Machine-learning estimates, not calculations

TaRu (101) deposited on HfTe₃ (001) by surrogate r2SCAN+rVV10 => work of separation 1.75 J/m²
Fm-3m Cu(110) on F-43m BP(100) by surrogate r2SCAN+rVV10 (remark: this method failed a lab check: work of separation) => work of separation 3.06 J/m²
YGe (001) deposited on orthorhombic SrZrO₃ (001) by surrogate r2SCAN+rVV10 (remark: this method failed a lab check: work of separation) => work of separation 1.41 J/m²
Ta₂C (011̄1) deposited on NdCd (110) by surrogate r2SCAN+rVV10 => work of separation 2.55 J/m²
Fm-3m Au(111) on Cmc21 Rb2S3(010) by surrogate r2SCAN+rVV10 (remark: this method failed a lab check: work of separation) => work of separation 0.73 J/m²
NbAs (001) deposited on Cr₃C₂ (001) by surrogate r2SCAN+rVV10 => work of separation 4.47 J/m²
rhombohedral GeTe (112̄0) deposited on BeSe (110) by surrogate r2SCAN+rVV10 => work of separation 0.26 J/m²
Pd (111) on TaN (110) (rock salt type) by surrogate r2SCAN+rVV10 (remark: this method has passed no lab check, and failed one on pairs that react) => work of separation 4.37 J/m²
ScS (100) deposited on VB (010) by surrogate r2SCAN+rVV10 => work of separation 2.38 J/m²
Pm-3m HfIr3(100) on Pm-3m YbIn(111) by surrogate r2SCAN+rVV10 => work of separation 3.54 J/m²
cubic ZnS (110) deposited on CaO (100) by surrogate r2SCAN+rVV10 => work of separation 0.42 J/m²
Fm-3m Rb2O(111) on P212121 As2O5(101) by surrogate r2SCAN+rVV10 => work of separation 2.06 J/m²
PbClF (001) deposited on K₂SiF₆ (111) by surrogate r2SCAN+rVV10 => work of separation 0.19 J/m²
Ir (111) on Ti-terminated 211 MAX-type Ti₂SC (0001) by surrogate r2SCAN+rVV10 (remark: this method has passed no lab check, and failed one on pairs that react) => work of separation 5.93 J/m²
Pm-3n Mo3Si(100) on P213 RuSi(100) by surrogate r2SCAN+rVV10 (remark: this method failed a lab check: work of separation) => work of separation 4.9 J/m²
YPt₂ (110) deposited on CsH (110) by surrogate r2SCAN+rVV10 (remark: this method failed a lab check: work of separation) => work of separation 1.46 J/m²
Fm-3m Rb2Se(110) on P63/mmc InGaO3(0001) by surrogate r2SCAN+rVV10 => work of separation 0.8 J/m²
Ag₂SiO₃ (010) deposited on AlTaO₄ (010) by surrogate r2SCAN+rVV10 => work of separation 1.36 J/m²
Mo₃Ga (111) deposited on Tm (101̄1) by surrogate r2SCAN+rVV10 => work of separation 3.69 J/m²
Fm-3m Co(111) on Pm-3m TiTc(100) by surrogate r2SCAN+rVV10 => work of separation 4.48 J/m²
Nb(110) on TiB(210) (FeB structure) by surrogate r2SCAN+rVV10 (remark: this method has passed no lab check, and failed one on pairs that react) => work of separation 4.37 J/m²
In₂O₃ (110) deposited on KI (110) by surrogate r2SCAN+rVV10 => work of separation 0.6 J/m²
C2/m HgCdO2(100) on I-42d MgGeP2(110) by surrogate r2SCAN+rVV10 => work of separation 1.39 J/m²
VNi₃ (112) deposited on Na₂Se (111) by surrogate r2SCAN+rVV10 (remark: this method failed a lab check: work of separation) => work of separation 0.87 J/m²
Pm-3m Sc3InN(111) on Fd-3m MgAl2O4(111) by surrogate r2SCAN+rVV10 (remark: this method failed a lab check: work of separation) => work of separation 3 J/m²
PtGe₂ (110) deposited on V₃B₂ (201) by surrogate r2SCAN+rVV10 => work of separation 3.11 J/m²
Pt₂Si₃ (0001) deposited on BaCO₃ (100) by surrogate r2SCAN+rVV10 (remark: this method failed a lab check: work of separation) => work of separation 0.72 J/m²
monoclinic MoO₂ (100) deposited on AlN (112̄0) by surrogate r2SCAN+rVV10 (remark: this method failed a lab check: work of separation) => work of separation 3.24 J/m²
Co₂AlSi₂ (0001) deposited on FeF₂ (001) by surrogate r2SCAN+rVV10 (remark: this method failed a lab check: work of separation) => work of separation 1.39 J/m²
Im-3m K(110) on P63/mmc Ti2AlC(0001) by surrogate r2SCAN+rVV10 => work of separation 0.87 J/m²
ErMg (111) deposited on FePd (001) by surrogate r2SCAN+rVV10 => work of separation 3.37 J/m²
MgF₂ (100) deposited on BeSe (110) by surrogate r2SCAN+rVV10 => work of separation 0.87 J/m²